Formula  Theory  Unrelaxed work of separation W$_{sep}$ [J m⁻²]
WSi$_2$N$_4$ monolayer supported on Co(10-10)  ML-r2SCAN+rVV10  0.54
Bi$_2$Te$_3$ monolayer supported on Cr(110)  ML-r2SCAN+rVV10  3.39
PdSe$_2$ monolayer supported on Rh(111)  ML-r2SCAN+rVV10  2.66
ZrNCl monolayer supported on NiTe$_2$  ML-r2SCAN+rVV10  0.22
PtSe$_2$ monolayer supported on RuAl(110)  ML-r2SCAN+rVV10  1.81
ZrS$_3$ monolayer supported on TiSe$_2$  ML-r2SCAN+rVV10  0.28
HfSe$_2$ monolayer supported on NbN(100)  ML-r2SCAN+rVV10  1.27
WSSe monolayer (Se side down) supported on Ti$_2$CCl$_2$  ML-r2SCAN+rVV10  0.29
MoSi$_2$N$_4$ monolayer supported on TaC(100)  ML-r2SCAN+rVV10  0.48
monolayer SnO on NiSi2(111)  ML-r2SCAN+rVV10  0.86
SnO monolayer supported on Al(110)  ML-r2SCAN+rVV10  0.63
ZrS$_2$ monolayer supported on Pd(110)  ML-r2SCAN+rVV10  1.80
GaSe monolayer supported on CuZn(110)  ML-r2SCAN+rVV10  0.35
ZrNCl monolayer supported on Td-WTe$_2$  ML-r2SCAN+rVV10  0.22
SnSe monolayer supported on Pt(110)  ML-r2SCAN+rVV10  3.30
MoSe$_2$ monolayer supported on Ti(10-11)  ML-r2SCAN+rVV10  2.52